Machine-learned estimates follow: all values approximate what the named method would give, and none is a calculation or measurement. Some random noise has been added.

Next is H at an interstitial site located at the Si(001)/YGe (CrB type) boundary (remark: an idealized interface), where ML-r2SCAN puts the energy of segregation (dopant at the optimal interface site minus dopant in the semiconductor) at -2.0 eV.
Note on N at an interstitial site immediately neighbouring the Zn_i defect in silicon (remark: all defects neutral): defect-pair binding energy with ML-HSE06 is 2.2 eV.
Applied to Hf0.5Zr0.5O2 in hafnia's polar orthorhombic form, with Hf and Zr in alternate (001) planes containing the Zr vacancy and the Li_i defect as nearest neighbours, ML-HSE06 gives the binding energy (drop in energy from two distant neutral defects to one neutral pair) as 6.12 eV.
As for the nearest-neighbour pair of one vanadium atom in place of a host Si atom and a substitutional B atom in Si (Fd-3m), the pair binding energy (neutral charge states, negative if unbound) with ML-HSE06 comes out at 1.73 eV.
For a system consisting of Ni at a site normally held by Ti directly beside a single Te atom replacing O in rutile TiO2, the ML-HSE06 pair stabilization energy (energy saved by combining two neutral defects into a neutral complex) is 2.9 eV.
Applied to Ag(001) in contact with WSi2(001) (molybdenum disilicide structure) across an interface containing a sheet density of 1.2e15 Cl atoms per cm² (remark: not checked against measurements), ML-r2SCAN gives the interfacial work of separation as about 0.8 J/m2.
The ML-HSE06 result for the neutral-interstitial binding energy of a single vanadium interstitial added to a vacancy decorated with four As on adjacent substitutional sites in Si (Fd-3m) is 1.4 eV.
